Q: What does ML-r2SCAN+rVV10 give for orthorhombic Ba6 Ca1 Ge2 I1 N7 [#62]?
A: The formation energy is -0.9 eV/atom.

Q: What does ML-r2SCAN meta-GGA give for tetragonal As1 Cu1 S2 Sc2 [#119] (remark: without LO-TO splitting)?
A: The highest zone-center phonon frequency is 329 cm-1.

Task: estimate the ML-r2SCAN meta-GGA result for an amorphous SiO₂/HfO₂ stack with an oxide layer whose cations are 75% actinium and 25% tellurium (remark: a learned potential made the glass; this method failed a lab check; the HfO2 is largely crystalline).
Answer: threshold shift -0.65 V

Q: What does ML-DD-RSH-CAM give for oxygen on the sulfur site in orthorhombic La1 P1 S1 [#62] (remark: further charges may be stable)?
A: The transition level above valence band (+1/0) is 0.0 eV.

Task: estimate the ML-r2SCAN meta-GGA result for amorphous Mg₀.₇₄Al₀.₂₁Ti₀.₀₅OxNy (N/(N+O) = 0.13) (remark: a learned potential made the glass).
Answer: formation energy -2.6 eV/atom

Q: What does ML-r2SCAN meta-GGA give for a neutral vacancy on the sulfur sublattice in tetragonal SrPt₂S₃ (strontium platinum sulfide) [#92] (μ_S at the S-rich limit)?
A: The formation energy is 2.7 eV.

Q: What does ML-r2SCAN meta-GGA give for a neutral Rh vacancy in KRh5O8 [C2/m] (Rh-rich)?
A: The formation energy is 1.7 eV.

Q: What does ML-r2SCAN+rVV10 with HSE06 band edges give for the Ga(010)/CaZrO₃(001) interface?
A: The electron barrier is 1.6 eV.

Task: estimate the ML-HSE06 with spin–orbit coupling result for In0.3125Ga0.6875As/GaAs0.4375Sb0.5625 on InP(001) (remark: this method failed a lab check).
Answer: hole barrier from the first layer into the second -0.4 eV

Q: What does ML-r2SCAN+U give for cubic Bi1 Cu24 Dy4 Na3 O32 [#204]?
A: The bulk modulus is 158 GPa.

Task: estimate the ML-r2SCAN meta-GGA result for amorphous Zr63B37 (remark: a learned potential made the glass).
Answer: formation energy -0.3 eV/atom

Task: estimate the ML-r2SCAN meta-GGA result for orthorhombic Cu1 Hf1 K1 S1 Se2 [#63].
Answer: formation energy -1.4 eV/atom

Q: What does ML-r2SCAN meta-GGA give for monoclinic La₄PtO₇ (lanthanum platinum oxide) [#12]?
A: The mean electron effective mass is 0.6 m_e.

Task: estimate the ML-r2SCAN meta-GGA result for orthorhombic Ba-Ag-Au compound Ba₃Ag₉Au₂ [#71].
Answer: predicted band gap 0.0 eV

Q: What does ML-r2SCAN meta-GGA give for amorphous SiO2/HfO2 with an oxide layer of 75% Rb and 25% Li (remark: a learned potential made the glass; this method failed a lab check; the HfO2 is largely crystalline)?
A: The threshold shift is -1.98 V.

Task: estimate the ML-r2SCAN meta-GGA result for monoclinic MgSrBi₂Se₆ (magnesium strontium bismuth selenide) [#4].
Answer: hole mass 1.0 m_e

Task: estimate the ML-r2SCAN with HSE06 band edges result for nitrogen on the silicon site in monoclinic O5 Si1 Sr1 Ti1 [#15] (remark: further charges may be stable).
Answer: transition level above valence band (0/-1) 3.0 eV

Q: What does ML-r2SCAN+rVV10 give for Al(111) on NiSi(011) (MnP structure) (remark: this method failed a lab check)?
A: The work of separation is 2.3 J/m².

Q: What does ML-r2SCAN meta-GGA give for Ga and Mg on each other's sites in Mg2Rh5GaB2 [P4/mbm] (charge: 0)?
A: The energy to exchange two nearby atoms is 1.6 eV.

Task: estimate the ML-r2SCAN+rVV10 result for CrCuP₂Se₆ in bilayer form (remark: this method failed a lab check).
Answer: work of separation 0.27 J/m²

Task: estimate the ML-r2SCAN+rVV10 result for an In(001) contact to PbI₂ monolayer.
Answer: unrelaxed work of separation 0.2 J/m²

Task: estimate the ML-r2SCAN+rVV10 result for orthorhombic YMnInTe₃ (yttrium manganese indium telluride) [#63].
Answer: shear modulus 13 GPa

Task: estimate the ML-r2SCAN meta-GGA result for the (2 0 1) surface plane of monoclinic Ge3 N4 [#12] (from the bulk band edges).
Answer: ionization energy 6.4 eV

Q: What does ML-r2SCAN meta-GGA give for hexagonal Rb-Fe-Bi compound RbFeBi [#186]?
A: The electronic permittivity by r2SCAN is 12.

Task: estimate the ML-r2SCAN with HSE06 band edges result for Ti2N on ZnO(0001) (remark: this method failed a lab check).
Answer: electron barrier -0.4 eV

Q: What does ML-HSE06 hybrid DFT give for CsNaLiSb [P21/m]?
A: The electronic permittivity is 6.1.

Q: What does ML-r2SCAN meta-GGA give for rhombohedral B1 Be2 C6 Ti6 [#166]?
A: The phonon-limited resistivity at 300 K is 17 μΩ cm.

Task: estimate the ML-r2SCAN meta-GGA result for the TaBa/a-ZrO₂ interface (remark: a learned potential made the glass).
Answer: unrelaxed work of separation 2.6 J/m²

Task: estimate the ML-r2SCAN with HSE06 band edges result for beryllium on the boron site in orthorhombic B1 F1 Mg2 O3 [#62] (remark: further charges may be stable).
Answer: transition level above valence band (0/-1) 1.9 eV

Task: estimate the ML-r2SCAN+rVV10 result for trigonal SiO₂(101̄1) grown on Sb₂Te₃(0001) (remark: this method failed a lab check).
Answer: work of separation 0.8 J/m²

Q: What does ML-r2SCAN+rVV10 give for amorphous Hf₀.₅₇Mg₀.₂₂Sr₀.₁₁La₀.₁O₁.₆₂ (remark: a learned potential made the glass)?
A: The formation energy is -3.6 eV/atom.

Q: What does ML-r2SCAN+rVV10 give for amorphous In62Ti38 oxide (remark: a learned potential made the glass)?
A: The Young's modulus is 112 GPa.